A fitted model's guesses for materials that may not exist (not first-principles results).

Calculations on Au₃Ga₂₁Zr₈ in Fddd, #70 with ML-r2SCAN meta-GGA yield a real dielectric function ε_1(633 nm) of 4.3.
With ML-r²SCAN with HSE06 band edges, we obtain for a sulfur-for-fluorine substitution in Ba₂F₁₀Mg₃ in C2/m, #12 (at the allowed chemical potentials that minimize its formation energy) (remark: further charges may be stable) a ΔE_f(q = -1) with the Fermi energy at the VBM of 7.85 eV.
Calculations on Rb2LaTa2O7Cl in P4/mmm with ML-r2SCAN meta-GGA yield a reflectivity below the band gap of 0.097.
With ML-r2SCAN meta-GGA, we obtain for Ge₆Ni₆Tb in Cmcm, #63 a mean atomic volume of 13.7 Å3/atom.